non-crystalline arsenic-antimony-sulfur (15 at.% As, 37 at.% Sb and 48 at.% S) by ML-r²SCAN+rVV10 (remark: a learned potential made the glass) → mass density 4.3 g/cm^3
non-crystalline Hf16.2Sc14.3Al6.2O63.2 by ML-r²SCAN+rVV10 (remark: a learned potential made the glass) → mass density 6.6 g/cm^3
non-crystalline germanium-phosphorus-tellurium-selenium (24 at.% Ge, 9 at.% P, 29 at.% Te and 38 at.% Se) by ML-r²SCAN+rVV10 (remark: a learned potential made the glass) → mass density 4.6 g/cm^3
amorphous Ta81B12Hf7 by ML-r2SCAN (remark: a learned potential made the glass) → mass density 15.4 g/cm^3
non-crystalline Si27.7La5.5Ca3.1Ba2.7O43.9N17.1 by ML-r²SCAN+rVV10 (remark: a learned potential made the glass) → mass density 3.6 g/cm^3
non-crystalline bismuth-selenium-sulfur (49 at.% Bi, 32 at.% Se and 19 at.% S) by ML-r²SCAN+rVV10 (remark: a learned potential made the glass) → mass density 6.6 g/cm^3
amorphous molybdenum-silicon (69 at.% Mo and 31 at.% Si) by ML-r2SCAN (remark: a learned potential made the glass) → mass density 8.3 g/cm^3
amorphous 41.8Lu2O3–58.2HfO2 (mol%) by ML-r²SCAN+rVV10 (remark: a learned potential made the glass) → mass density 9.3 g/cm^3
non-crystalline La24.1Si14.7Al2O40.2N18.9 by ML-r²SCAN+rVV10 (remark: a learned potential made the glass) → mass density 5.2 g/cm^3
non-crystalline Si23Ge9.3Ti1O66.7 by ML-r²SCAN+rVV10 (remark: a learned potential made the glass) → mass density 2.6 g/cm^3
amorphous Ta90Fe10 oxide by ML-r²SCAN+rVV10 (remark: a learned potential made the glass) → mass density 7.4 g/cm^3
non-crystalline Te19.1Nb9.7B3.6O67.7 by ML-r²SCAN+rVV10 (remark: a learned potential made the glass) → mass density 5.0 g/cm^3
non-crystalline Sn24.7Ge8.7O66.7 by ML-r²SCAN+rVV10 (remark: a learned potential made the glass) → mass density 6.0 g/cm^3
amorphous Ta65Si14Hf11B10 oxide by ML-r²SCAN+rVV10 (remark: a learned potential made the glass) → mass density 6.5 g/cm^3
amorphous calcium-titanium-copper (71 at.% Ca, 20 at.% Ti and 9 at.% Cu) by ML-r2SCAN (remark: a learned potential made the glass) → mass density 2.1 g/cm^3
amorphous Hf69Sr17Ge14 oxide by ML-r²SCAN+rVV10 (remark: a learned potential made the glass) → mass density 7.8 g/cm^3